Estimates, from a fitted model

# ML-estimated heat of formation [eV/atom]; ML-estimated coefficient of thermal expansion [ppm/°C]; ML-estimated modulus of compression [GPa]; ML-estimated average volume per atom [Å³ per atom]
FeZr | -0.19 7.7 137 16.3
Al$_{13}$Tm | -0.15 17.6 78 17.7
ReI$_{4}$ | -0.12 28.1 14.1 37
W$_{2}$MoO$_{6}$ | -2.06 4.9 250 11.0
Nd$_{2}$NBr$_{3}$ | -2.13 17.7 38.5 27
GaInSe$_{3}$ | -0.73 9.8 36.4 26
Ru$_{4}$Cs$_{15}$ | 0.16 47.1 4.57 71
W$_{5}$Cr (#65) | 0.02 5.1 294 15.2
Ti$_{4}$K$_{4}$Tb$_{2}$O$_{13}$ | -3.17 11.8 106 13.9
CeP$_{2}$H$_{2}$NO$_{8}$ | -2.26 13.8 41.4 12.4
GeH$_{0.2}$F$_{0.8}$ (#164) | -1.23 24.1 22.8 17.4
HoH3NCl3 | -1.46 22.9 24.9 16.6
WMo$_{2}$O$_{6}$ | -2.06 5.3 235 11.0
InMn$_{2}$ (#63) | 0.00 18.1 89 15.9
Eu0.9Ba0.1O (Fm-3m) | -3.13 15.1 102 17.5
CoScO$_{3}$ | -2.59 9.3 215 9.4
Rh$_{6}$CeO$_{11}$ | -1.40 7.3 225 10.8
Rb2FeSnF9 | -2.82 18.3 35.8 16.2
Ni$_{3}$YbB$_{9}$ | -0.41 8.0 212 8.5
TbTe$_{11}$ | -0.28 18.2 27.5 33
Be15Ce3Zr8 | -0.21 9.1 93 16.0
Pt4P3 | -0.52 9.3 197 15.6
Pb$_{2}$Co$_{3}$Ti$_{2}$O$_{10}$ | -1.98 10.0 116 11.9
InCoS3 | -0.60 12.1 58 19.2
Ir$_{23}$Ni$_{6}$Y$_{4}$ (#12) | -0.31 7.6 246 15.4
Fe$_{2}$NbO$_{6}$ | -2.10 8.0 202 10.7
IF$_{3}$ (iodine trifluoride) | -1.33 35.3 13.5 17.3
Mo$_{2}$Cu$_{2}$YH$_{17}$O$_{17}$ | -1.36 17.7 35.3 9.6
Zn$_{3}$O$_{4}$ | -1.50 8.6 150 11.3
In$_{6}$Si$_{2}$O$_{13}$ | -2.24 7.1 161 12.1
Li2HfFeSe4 | -1.20 15.8 48.3 21
VS$_{3}$ | -0.83 13.8 42.7 17.8